{"compound": "Ba4 Pt1 S3", "space_group": "Cmcm", "method": "ML-r2SCAN+rVV10", "bulk modulus B [GPa]": 44.9}